All results below come from a machine-learned surrogate that estimates what the named method would give; none is a calculation or measurement. Some random noise has been added.

The predicted work of separation (relaxed separated slabs minus the joined interface, per unit area, with the impurity on its preferred side) for Au(111) in contact with B-terminated W$_{2}$B(001) (CuAl2 type) across an interface containing a sheet density of 1.3e15 F atoms per cm² (remark: not checked against measurements), using ML-DFT (r2SCAN), is 0.03 J/m^2.
System: a film of Sr(001) on ZrC(001) (rock salt type) with 2.50 ML of O at the interface (remark: this method has passed no lab check, and failed one on pairs that react); functional: ML-r²SCAN+rVV10; relaxed separation work: 1.4 J/m^2.
We report the ML-DFT (r2SCAN) relaxed work of separation for the Nb(110)/PtCoO$_{2}$(01-12) (delafossite type) interface with B at an areal density of 2.9 nm^-2 (remark: not checked against measurements) as 3.29 J/m^2.
[ML-DFT (r2SCAN)] The interfacial work of separation (both surfaces relaxed, impurity retained by the one that binds it more strongly) for Sb(0001) in contact with Re-terminated ReB$_{2}$(0001) (rhenium diboride type) across an interface containing Cl at 10.3 atoms per nm² (remark: not checked against measurements) is about 0.1 J/m^2.
For Cu(111) in contact with Sr-terminated SrMoO$_{3}$(001) (cubic perovskite type) across an interface containing B at 2/3 monolayer coverage (remark: not checked against measurements), the relaxed adhesion energy (work per area to split the interface, minimized over which surface keeps the impurity) expected from ML-DFT (r2SCAN) is 1.31 J/m^2.
Method: ML-DFT (r2SCAN); property: film-substrate work of separation (including relaxation, with the impurity remaining on the surface where it is more stable); structure: the Sb(0001)/ZrO2-terminated BaZrO$_{3}$(001) (cubic perovskite type) boundary decorated with O impurities at 2.4e14 cm⁻² (remark: not checked against measurements); value: 0.4 J/m^2.
Our ML-DFT (r2SCAN) estimate of the relaxed interfacial work of separation for a layer of Ta(110) on a substrate of YOF(0001) (rhombohedral oxyfluoride type) with 4.8 Mg atoms per square nanometre sandwiched between them (remark: not checked against measurements) is about 0.8 J/m^2.
System: Sn(100) on CoSi$_{2}$(111) (fluorite type) with N at 1 monolayer coverage between them (remark: not checked against measurements); functional: ML-DFT (r2SCAN); relaxed work of separation (impurity left on the energetically preferred surface): 1.1 J/m^2.
Note that the ML-r²SCAN+rVV10 interfacial work of separation (both surfaces relaxed, impurity retained by the one that binds it more strongly) for Ni(001) on Al$_{2}$O$_{3}$(11-20) (corundum structure) with Al at 3/4 monolayer coverage between them (remark: this method failed a lab check: a work of adhesion's change between two substrates) is 2.0 J/m^2.
